Estimated by a model fitted to DFT

Calculations on Na₂S(111) covered by CaI₂(0001) with ML-r2SCAN+rVV10 yield a work of separation W_sep of 0.2 J m-2. Calculations on BaCu₄S₃(010) covered by CuAl(10-1) with ML-r2SCAN+rVV10 (remark: this method failed a lab check: work of separation) yield a work of separation W_sep of 1.4 J m-2.